## TiNi4Pt (F-43m, no. 216)
ML-r2SCAN results
ε_2 at 633 nm: 30.0

## YCu2 on Ge(001)
ML-r²SCAN with HSE06 band edges results
remark: this method failed a lab check
hole Schottky barrier: 0.41 eV